These calculated values have been blurred a little, so none is exact

Crystal  Space group  Case  Theory  Result
zinc-blende ZnSe  -  Al–In defect pair (Al_Zn–In_Zn)  approximate DFT-HSE06  pairing energy for Al_Zn[+1] + In_Zn[+1] → (Al_Zn-In_Zn)[+2] (energy cost of separating the pair) -0.5 eV
wurtzite GaN  P63mc, #186  Cd–S defect pair (Cd_Ga–S_N)  approximate DFT-HSE06  (0/+1) CTL above the VBM 0.09 eV